A fitted model's guesses (not first-principles results).

Task: estimate the ML-r²SCAN with HSE06 band edges result for Sc$_{O}$ in KTmO$_2$ (R$\bar{3}$m) (in the growth regime where the defect forms most readily) (remark: further charges may be stable).
Answer: formation energy with Fermi level in mid gap 4.80 eV